# Surrogate-model predictions for possibly hypothetical materials

Sr-Sc-Rh compound SrSc2Rh (P4/mmm), Sc–Sr exchange defect, charge: 0 by ML-r2SCAN -> energy to exchange two nearby atoms 1.10 eV
LaZnSi (lanthanum zinc silicide) (I41md), Zn–Si exchange defect, charge: 0 by ML-r2SCAN -> energy to exchange two nearby atoms 0.24 eV
In2AlMn4Zr3C5 (P-4m2), Al–Mn exchange defect, charge: 0 by ML-r2SCAN -> energy to exchange two nearby atoms 0.93 eV
Cu-In compound Cu3In (Pmmn), In–Cu exchange defect, charge: 0 by ML-r2SCAN -> energy to exchange two nearby atoms 0.61 eV
AgTcO4 (silver technetium oxide) (I41/a), Ag–Tc exchange defect, charge: 0 by ML-r2SCAN -> energy to exchange two nearby atoms 5.26 eV
GdCrO3 (Pnma), Gd and Cr on each other's sites, charge: 0 by ML-r2SCAN+U -> energy to exchange two nearby atoms 3.71 eV
B13W2 (R-3m), B–W exchange defect, charge: 0 by ML-r2SCAN -> energy to exchange two nearby atoms 4.13 eV
Er-Zn-In compound ErZn11In (C2/m), In–Zn exchange defect, charge: 0 by ML-r2SCAN -> energy to exchange two nearby atoms 0.22 eV
KPuO3 (Pm-3m), K and Pu on each other's sites, charge: 0 by ML-r2SCAN+U -> energy to exchange two nearby atoms 4.16 eV
Al2Co3PtO9 (aluminum cobalt platinum oxide) (R-3c), Al–Pt exchange defect, charge: 0 by ML-r2SCAN+U -> energy to exchange two nearby atoms 0.34 eV
Sr2PdAuSb2 (strontium palladium gold antimonide) (P-6m2), Pd–Au exchange defect, charge: 0 by ML-r2SCAN -> energy to exchange two nearby atoms 0.31 eV
Au-In-Sn compound Au3InSn3 (R-3), Au–In exchange defect, charge: 0 by ML-r2SCAN -> energy to exchange two nearby atoms 0.73 eV